Output of a DFT surrogate for real and hypothetical materials (not calculations):

ML-r²SCAN+rVV10 run on amorphous Te59Ti36Mo5 oxide (remark: a learned potential made the glass) finished: modulus of elasticity in tension = 59 GPa
ML-r²SCAN+rVV10 run on a-Hf15.4La12.3P6.5O65.7 (remark: a learned potential made the glass) finished: modulus of elasticity in tension = 92 GPa
ML-r²SCAN+rVV10 run on a-Ge22.8Zn8.7Te4.7O63.8 (remark: a learned potential made the glass) finished: modulus of elasticity in tension = 57 GPa
ML-r²SCAN+rVV10 run on amorphous strontium-carbon-hydrogen (20 at.% Sr, 55 at.% C and 25 at.% H, 2.154 g/cm3) (remark: a learned potential made the glass) finished: modulus of elasticity in tension = 94 GPa
ML-r²SCAN+rVV10 run on amorphous La76Sr13Si11 oxide (remark: a learned potential made the glass) finished: modulus of elasticity in tension = 73 GPa
ML-r2SCAN run on amorphous Co63B22Hf15 (remark: a learned potential made the glass; the modulus is about 15% above a fully relaxed glass's) finished: modulus of elasticity in tension = 177 GPa
ML-r²SCAN+rVV10 run on a-SiN:H (81 at.% Si, 6 at.% N and 13 at.% H, 2.311 g/cm3) (remark: a learned potential made the glass) finished: modulus of elasticity in tension = 108 GPa
ML-r²SCAN+rVV10 run on indium amorphous alloy (3.639 g/cm3) (remark: a learned potential made the glass) finished: modulus of elasticity in tension = 121 GPa
ML-r²SCAN+rVV10 run on amorphous Ge25Te65Sb10 (remark: a learned potential made the glass) finished: modulus of elasticity in tension = 21.9 GPa
ML-r²SCAN+rVV10 run on a-Lu37.2Si2.4O60.5 (remark: a learned potential made the glass) finished: modulus of elasticity in tension = 118 GPa
ML-r2SCAN run on nickel-zirconium-cobalt amorphous alloy (74 at.% Ni, 19 at.% Zr and 7 at.% Co) (remark: a learned potential made the glass; the modulus is about 15% above a fully relaxed glass's) finished: modulus of elasticity in tension = 121 GPa
ML-r²SCAN+rVV10 run on a-Bi21.6Al9.6Hf7.3O61.5 (remark: a learned potential made the glass) finished: modulus of elasticity in tension = 70 GPa
ML-r²SCAN+rVV10 run on amorphous phosphorus-sulfur (7 at.% P and 93 at.% S) (remark: a learned potential made the glass) finished: modulus of elasticity in tension = 10.6 GPa
ML-r²SCAN+rVV10 run on a-Sn21.2Al20.4O29.2N29.2 (remark: a learned potential made the glass) finished: modulus of elasticity in tension = 144 GPa
ML-r²SCAN+rVV10 run on amorphous germanium-tellurium-selenium (41 at.% Ge, 41 at.% Te and 18 at.% Se) (remark: a learned potential made the glass) finished: modulus of elasticity in tension = 24.0 GPa
ML-r²SCAN+rVV10 run on amorphous germanium-arsenic-antimony-tellurium (17 at.% Ge, 16 at.% As, 3 at.% Sb and 64 at.% Te) (remark: a learned potential made the glass) finished: modulus of elasticity in tension = 20.0 GPa
ML-r²SCAN+rVV10 run on a-Si27.9W5.6La1.8O43.3N21.4 (remark: a learned potential made the glass) finished: modulus of elasticity in tension = 106 GPa
ML-r²SCAN+rVV10 run on amorphous tin-selenium-sulfur (9 at.% Sn, 83 at.% Se and 8 at.% S) (remark: a learned potential made the glass) finished: modulus of elasticity in tension = 12.6 GPa
ML-r²SCAN+rVV10 run on a-Ta19.2Al7.9Zr4.4O68.6 (remark: a learned potential made the glass) finished: modulus of elasticity in tension = 103 GPa
ML-r²SCAN+rVV10 run on amorphous Lu81Ti13Pt6 oxide (remark: a learned potential made the glass) finished: modulus of elasticity in tension = 119 GPa
ML-r²SCAN+rVV10 run on amorphous titanium-germanium-selenium (54 at.% Ti, 33 at.% Ge and 13 at.% Se) (remark: a learned potential made the glass) finished: modulus of elasticity in tension = 113 GPa
ML-r²SCAN+rVV10 run on amorphous arsenic-antimony-selenium-sulfur (8 at.% As, 29 at.% Sb, 55 at.% Se and 8 at.% S) (remark: a learned potential made the glass) finished: modulus of elasticity in tension = 18.6 GPa
ML-r²SCAN+rVV10 run on a-Hf11.9Ti10.2Zr7.2Al4.8O65.9 (remark: a learned potential made the glass) finished: modulus of elasticity in tension = 139 GPa
ML-r²SCAN+rVV10 run on a-Hf24.8Sr10Y2.2O63 (remark: a learned potential made the glass) finished: modulus of elasticity in tension = 109 GPa